Learned estimates of DFT results

an ML model of the study of a defect (r²SCAN, against HSE06's band edges) run on ordered Mg₀.₇₅Hg₀.₂₅S (space group P4̄3m), oxygen interstitial defect (Oᵢ) (remark: further charges may be stable) finished: E_f(defect) at E_F = (E_V + E_C)/2 for the most favorable chemical potentials = 2.2 eV